Estimates for ideal, clean interfaces

PtSi(101) on a GaAs(110) substrate / surrogate r²SCAN+rVV10 (remark: this method failed a lab check: work of separation) / work of separation W$_{sep}$: 1.41 J/m^2
Be(0001) on top of antifluorite-structured Na$_{2}$O(111) / surrogate r²SCAN+rVV10 (remark: this method failed a lab check: a work of adhesion's change between two substrates) / work of separation W$_{sep}$: 0.6 J/m^2
ZnSiAs$_{2}$(110) on a CuAlSe$_{2}$(110) substrate / surrogate r²SCAN+rVV10 / work of separation W$_{sep}$: 1.39 J/m^2
Fdd2 Au2O3(110) on Fm-3m SrF2(110) / surrogate r²SCAN+rVV10 / work of separation W$_{sep}$: 0.98 J/m^2
WC(10$\bar{1}$0) on a Dy(10$\bar{1}$0) substrate / surrogate r²SCAN+rVV10 / work of separation W$_{sep}$: 4.01 J/m^2
Yb(111) on a Mg(10$\bar{1}$1) substrate / surrogate r²SCAN+rVV10 / work of separation W$_{sep}$: 1.45 J/m^2
Cu(111) on TiSi2(001) (C54 structure) / surrogate r²SCAN+rVV10 (remark: this method has passed no lab check, and failed one on pairs that react) / work of separation W$_{sep}$: 3.1 J/m^2
PdSi(111) on a TiSi(001) substrate / surrogate r²SCAN+rVV10 / work of separation W$_{sep}$: 2.78 J/m^2
LaRh$_{2}$(100) on a Pt(100) substrate / surrogate r²SCAN+rVV10 / work of separation W$_{sep}$: 4.38 J/m^2
VB(001) on a SrPd$_{2}$(100) substrate / surrogate r²SCAN+rVV10 / work of separation W$_{sep}$: 3.06 J/m^2
LaTe(100) on a Ti$_{3}$AlN(100) substrate / surrogate r²SCAN+rVV10 / work of separation W$_{sep}$: 1.26 J/m^2
La(001) on top of orthorhombic perovskite-structured SrHfO$_{3}$(001) / surrogate r²SCAN+rVV10 (remark: this method failed a lab check: a work of adhesion's change between two substrates) / work of separation W$_{sep}$: 1.43 J/m^2
LuMg(100) on an YF$_{3}$(010) substrate / surrogate r²SCAN+rVV10 (remark: this method failed a lab check: work of separation) / work of separation W$_{sep}$: 1.02 J/m^2
Sr(0001) on a Hf(0001) substrate / surrogate r²SCAN+rVV10 / work of separation W$_{sep}$: 1.83 J/m^2
AlSb(100) on a LiF(100) substrate / surrogate r²SCAN+rVV10 / work of separation W$_{sep}$: 0.37 J/m^2
Ta$_{2}$Se$_{3}$(10$\bar{1}$) on a ZnSe(110) substrate / surrogate r²SCAN+rVV10 (remark: this method failed a lab check: work of separation) / work of separation W$_{sep}$: 0.31 J/m^2